Output of a DFT surrogate for materials that may not exist.

ML-r²SCAN+rVV10 gives tin disulfide monolayer contacted by arsenic(0001) a unrelaxed work of separation of 0.30 J/m².